Estimated by a model fitted to DFT

We ran ML-predicted r2SCAN+rVV10 on a ZnF2 (100) [P42/mnm]/AgCd2GaS4 (100) [Pmn21] junction and found that its work of separation W_sep is 0.79 J m-2.
We ran ML-predicted r2SCAN+rVV10 on a ZrRh3 (100) [Pm-3m]/Au (110) [Fm-3m] junction and found that its work of separation W_sep is 3.78 J m-2.
We ran ML-predicted r2SCAN+rVV10 on a Ru (10-11) [P63/mmc]/Ca (100) [Fm-3m] junction and found that its work of separation W_sep is 2.58 J m-2.
We ran ML-predicted r2SCAN+rVV10 on Ta2O5 (110) with a Ca (111) overlayer (remark: this method failed a lab check: a work of adhesion's change between two substrates) and found that its work of separation W_sep is 2.11 J m-2.
When I4/mcm V5Si3(110) on Fm-3m PbTe(100) is calculated with ML-predicted r2SCAN+rVV10 (remark: this method failed a lab check: work of separation), the work of separation W_sep is 1.99 J m-2.
We ran ML-predicted r2SCAN+rVV10 on an Os (10-11) [P63/mmc]/ScSi (111) [Cmcm] junction and found that its work of separation W_sep is 5.25 J m-2.
We ran ML-predicted r2SCAN+rVV10 on a SiO2 (100) [I-42d]/BaSnF6 (01-12) [R-3] junction and found that its work of separation W_sep is 2.06 J m-2.
We ran ML-predicted r2SCAN+rVV10 on a TmAu (100) [Pm-3m]/Zr3GeO8 (001) [I-42m] junction (remark: this method failed a lab check: work of separation) and found that its work of separation W_sep is 3.31 J m-2.
When a TaB (010) [Cmcm]/PrHg (111) [Pm-3m] junction is calculated with ML-predicted r2SCAN+rVV10, the work of separation W_sep is 3.25 J m-2.
We ran ML-predicted r2SCAN+rVV10 on a PdCu3 (100) [Pm-3m]/RbCl (100) [Fm-3m] junction (remark: this method failed a lab check: work of separation) and found that its work of separation W_sep is 0.44 J m-2.
When a LaGa2 (0001) [P6/mmm]/InSbS3 (001) [Pnma] junction is calculated with ML-predicted r2SCAN+rVV10 (remark: this method failed a lab check: work of separation), the work of separation W_sep is 2.42 J m-2.
When Cmcm YSi(111) on P6/mmm SrPd5(10-10) is calculated with ML-predicted r2SCAN+rVV10, the work of separation W_sep is 3.77 J m-2.
We ran ML-predicted r2SCAN+rVV10 on a Ra (100) [Im-3m]/AlNbO4 (001) [C2/m] junction (remark: this method failed a lab check: work of separation) and found that its work of separation W_sep is 0.64 J m-2.
We ran ML-predicted r2SCAN+rVV10 on a BaAgP (0001) [P63/mmc]/InSe (0001) [R3m] junction and found that its work of separation W_sep is 0.45 J m-2.
When a WC (10-10) [P-6m2]/Ni3Se2 (01-12) [R32] junction is calculated with ML-predicted r2SCAN+rVV10, the work of separation W_sep is 1.68 J m-2.
When a MoO2 (100) [P21/c]/ZnSnSb2 (110) [I-42d] junction is calculated with ML-predicted r2SCAN+rVV10 (remark: this method failed a lab check: work of separation), the work of separation W_sep is 0.78 J m-2.